Surrogate-model predictions

We ran ML-predicted r2SCAN+rVV10 on Pm-3m TbMg(100) on C2/m TaSb2(001) and found that its work of separation W_sep is 3 J/m2. We ran ML-predicted r2SCAN+rVV10 on Pbcn Mo2C(010) on Pm-3m ZrRu(111) and found that its work of separation W_sep is 4.6 J/m2. When Cmcm CaAg(001) deposited on F-43m BN(100) is calculated with ML-predicted r2SCAN+rVV10 (remark: this method failed a lab check: work of separation), the work of separation W_sep is 2.2 J/m2. When Pm-3m Ti3InN(100) deposited on Pm-3m TmTl(100) is calculated with ML-predicted r2SCAN+rVV10, the work of separation W_sep is 2.7 J/m2. We ran ML-predicted r2SCAN+rVV10 on Hf(0001)/SnO2(100) (remark: this method failed a lab check: a work of adhesion's change between two substrates) and found that its work of separation W_sep is 5.6 J/m2. When Ce(001) on CaO(110) (rock salt structure) is calculated with ML-predicted r2SCAN+rVV10 (remark: this method failed a lab check: a work of adhesion's change between two substrates), the work of separation W_sep is 1.7 J/m2. We ran ML-predicted r2SCAN+rVV10 on Re(0001)/MoN(10−11) (remark: this method has passed no lab check, and failed one on pairs that react) and found that its work of separation W_sep is 4.7 J/m2. When Fm-3m Au(100) deposited on I4/mmm La2O2Te(103) is calculated with ML-predicted r2SCAN+rVV10 (remark: this method failed a lab check: work of separation), the work of separation W_sep is 1.1 J/m2. We ran ML-predicted r2SCAN+rVV10 on P6/mmm FeSn(10-10) deposited on Fm-3m Au(111) and found that its work of separation W_sep is 2.2 J/m2. We ran ML-predicted r2SCAN+rVV10 on Pm-3m NbIr3(110) on I4/mcm Zr2Ni(101) and found that its work of separation W_sep is 5.4 J/m2. We ran ML-predicted r2SCAN+rVV10 on R-3m SnSb2Te4(0001) on F-43m BeSe(111)A and found that its work of separation W_sep is 0.3 J/m2. We ran ML-predicted r2SCAN+rVV10 on I-4 Ni3P(110) deposited on P4/mbm Nb3B2(100) and found that its work of separation W_sep is 3.9 J/m2. We ran ML-predicted r2SCAN+rVV10 on P2_12_12 Pd7Se4(010) deposited on Pnma NiGe(101) and found that its work of separation W_sep is 2.4 J/m2. When Al3Sc(111)/Ni2B(112) is calculated with ML-predicted r2SCAN+rVV10 (remark: this method has passed no lab check, and failed one on pairs that react), the work of separation W_sep is 3.9 J/m2. We ran ML-predicted r2SCAN+rVV10 on P6/mmm YB2(10-11) deposited on I4/mcm CoSn2(101) and found that its work of separation W_sep is 2 J/m2. When P-3m1 Co2AlSi2(01-11) deposited on P4/nmm PbClF(001) is calculated with ML-predicted r2SCAN+rVV10 (remark: this method failed a lab check: work of separation), the work of separation W_sep is 0.4 J/m2. We ran ML-predicted r2SCAN+rVV10 on P4/mmm Sr2Nb5O9(001) deposited on Pnma LaAsTe(101) (remark: this method failed a lab check: work of separation) and found that its work of separation W_sep is 1.2 J/m2. We ran ML-predicted r2SCAN+rVV10 on P6/mmm ThNi2(0001) on Fm-3m MgO(100) (remark: this method failed a lab check: work of separation) and found that its work of separation W_sep is 1 J/m2. We ran ML-predicted r2SCAN+rVV10 on I4/mcm Hf2Ge(211) on P63/m Si3N4(10-10) (remark: this method failed a lab check: work of separation) and found that its work of separation W_sep is 2.8 J/m2. When Pnma NiSi(001) on P-3m1 SiTe2(0001) is calculated with ML-predicted r2SCAN+rVV10, the work of separation W_sep is 1.2 J/m2. When F-43m InSb(100) deposited on I4/mmm Ba2PbO4(001) is calculated with ML-predicted r2SCAN+rVV10, the work of separation W_sep is 0.8 J/m2. We ran ML-predicted r2SCAN+rVV10 on P63/mcm Ti5Si3(0001) on R-3m Bi2Se3(0001) (remark: this method failed a lab check: work of separation) and found that its work of separation W_sep is 2.5 J/m2. We ran ML-predicted r2SCAN+rVV10 on Pnnm InS(010) on I41/amd Mg2NF(101) and found that its work of separation W_sep is 0.8 J/m2. When Zn(0001)/MgO(110) is calculated with ML-predicted r2SCAN+rVV10 (remark: this method failed a lab check: a work of adhesion's change between two substrates), the work of separation W_sep is 1.5 J/m2.